Surrogate-model predictions

ML-HSE06 run on monoclinic HfO2 [P21/c], C on O's site next to W on Hf's site (remark: shallow levels aren't counted) finished: ε(-2/-3) − E_V = 5.64 eV
ML-HSE06 run on low quartz (SiO2), Re on the Si site beside substitutional Al on the Si sublattice (remark: shallow levels aren't counted) finished: transition level for 0/-1 relative to the VBM = 5.29 eV